Surrogate-model predictions

Crystal; Functional; Remark; Work of separation W_sep [J m-2]
V3Sn(100)/cubic zirconia(110); ML-predicted r2SCAN+rVV10; this method failed a lab check: work of separation; 2.09